- Al₃Zn (space group Fm3̄m): ML-r2SCAN meta-GGA predicted E_gap 0.00 eV